Output of a DFT surrogate for materials that may not exist (not calculations):

formula, space group, theory, conduction-band spin splitting Δc [meV]
C₂₂H₂₈Cl₂N₄Fe, P1̄, ML-r²SCAN+SOC, 0.0
Na₆H₅Cl, C2/m, ML-r²SCAN+SOC, 0.0
CsRb2Na2ReO6, C2/m, ML-r²SCAN+SOC, 0.0
FrNaYF₅, P1̄, ML-r²SCAN+SOC, 0.0
HgAsN₃Se, P1, ML-r²SCAN+SOC, 1.1
Ba2Sr3Ca4Mg3Se12, P2/m, ML-r²SCAN+SOC, 0.0
C₁₆H₁₂N₄S₂, P1̄, ML-r²SCAN+SOC, 0.0
RbKThSe₃, P2₁, ML-r²SCAN+SOC, 0.1
Rb₂Th(AsO₄)₂, P2₁/c, ML-r²SCAN+SOC, 0.0
C18H32CdTb6O8, C2, ML-r²SCAN+SOC, 0.4
LiY₂MgAgTe₅, C222₁, ML-r²SCAN+SOC, 0.1
Mg₆ZrO₈, Fm3̄m, ML-r²SCAN+SOC, 0.0
Cd3B7O13Cl, F-43c, ML-r²SCAN+SOC, 0.0
Pb₃In₂O₆, I4/mmm, ML-r²SCAN+SOC, 0.0
Cs₂Rb₄TlInI₈, P1, ML-r²SCAN+SOC, 19.9
NaBa4Bi3O12, Im-3m, ML-r²SCAN+SOC, 0.0
LuCuO2, P42/mmc, ML-r²SCAN+SOC, 0.0
Au(HCl₂)Cl₄, C2, ML-r²SCAN+SOC, 5.8
Ra₃In₄GaAs₁₉, Amm2, ML-r²SCAN+SOC, 0.4
AgPtSbS₂, Cmc2₁, ML-r²SCAN+SOC, 42.2
LuBPS₅, P3₂21, ML-r²SCAN+SOC, 0.7
Ba₂Nb₂Zn₂AsHF₂₂, P1̄, ML-r²SCAN+SOC, 0.0
Sr₃Mg₂Be₆Cu₂P₈, P3̄m1, ML-r²SCAN+SOC, 0.0
Ag₂ThCl₈, C2/m, ML-r²SCAN+SOC, 0.0